titanium (P6$_3$/mmc), dilute solid solution of niobium / ML-DFT-r2SCAN / enthalpy of solution from the pure element 0.39 eV